Surrogate-model predictions

ML-HSE06 run on m-HfO2, Mo_Hf substitutional defect and Ti occupying one Hf site on neighbouring sites finished: complex binding energy with E_F at mid-gap = 0.07 eV